Surrogate-model predictions

Crystal	System	Functional	Remark	Transition level above valence band (0/-1) [eV]
monoclinic HfO2	Zr atom occupying a Hf site paired with an extra, interstitial Na atom	ML-estimated HSE06	shallow levels aren't counted	5.45